Estimated by a model fitted to DFT

Task: estimate the ML-estimated r2SCAN+rVV10 result for RbSmO2 (10-14) covered by NbAs (103) (remark: this method failed a lab check: work of separation).
Answer: work of interfacial separation 0.95 J m-2

Q: What does ML-estimated r2SCAN+rVV10 give for P63/mmc Ti(0001) on Fm-3m Li2S(111) (remark: this method failed a lab check: work of separation)?
A: The work of interfacial separation is 0.92 J m-2.